Machine-learning estimates for materials that may not exist (not calculations).

Q: What does ML-r²SCAN, quasi-harmonic to first order give for orthorhombic Sc4CoGe8 (No. 25)?
A: The mean linear thermal expansion coefficient at room temperature from r2SCAN is 13.0 ppm/°C.

Task: estimate the ML-r²SCAN, quasi-harmonic to first order result for tetragonal CaZnGaAl2 (No. 107).
Answer: mean linear thermal expansion coefficient at room temperature from r2SCAN 15.7 ppm/°C